Formula	Symmetry	System	Method	Remark	Result
TiMg2B4	No. 71	-	ML-r2SCAN meta-GGA	-	hydrostatic bulk modulus 153 GPa
CaBeFeRu	P4mm	-	ML-r2SCAN meta-GGA	-	magnetisation 0.449 T
CsTa(AsO4)2	No. 147	substitutional H impurity at the O site, in the growth limit that most favours this defect	ML-r2SCAN with HSE06 band edges	further charges may be stable	formation energy with Fermi level at valence band top (charge -1) 4.81 eV
HfNi9Al2	No. 123	-	ML-r2SCAN meta-GGA	-	elastic constant (C13) 165 GPa